None of the values below was calculated or measured; each is a machine-learned estimate of what the named method would yield. Some random noise has been added.

Turning to the Sr(111)/Ta2C(01-11) (anti-CdI2 structure) stack with 4.3 atoms of Cl per square nanometre between the layers (remark: this method has passed no lab check, and failed one on pairs that react), the ML-r2SCAN+rVV10 relaxed adhesion energy (work per area to split the interface, minimized over which surface keeps the impurity) amounts to 1.28 J/m².
Here the defect-pair binding energy (all species neutral, positive for attraction) for Cu on the Y sublattice directly beside the Cu_i defect in Y2O3 is given by ML-HSE06 as about 5.4 eV.
Within the ML-r2SCAN+rVV10 approximation, the separation energy per unit area (after relaxation, impurity kept on the side that minimizes the energy) for a layer of Ag(111) on a substrate of Ca-ended orthorhombic perovskite-type CaSnO3(010) with C at a dose of 1.3e15 cm^-2 sandwiched between them (remark: this method failed a lab check: a work of adhesion's change between two substrates) takes the value about 0.9 J/m2.
Turning to Se occupying one N site with an interstitial Au atom as its nearest neighbour in BN (P63/mmc), the ML-HSE06 pair binding energy (neutral charge states, negative if unbound) amounts to about 3.8 eV.
The ML-HSE06 value of the defect-defect binding energy for Ag on the B sublattice and the Ru_B substitutional defect side by side in cubic BN (remark: all defects neutral) is 0.8 eV.
Result for a pair of adjacent defects in bulk hexagonal BN comprising S on the N sublattice and the Au-on-B substitution, ML-HSE06 level, pair binding energy (neutral charge states, negative if unbound): 6.29 eV.
